- BiTe [Fm-3m]: ML-DFT-r2SCAN CIE 1976 lightness 94.4
- BiCuScLa [P4mm]: ML-DFT-r2SCAN CIE 1976 lightness 73.6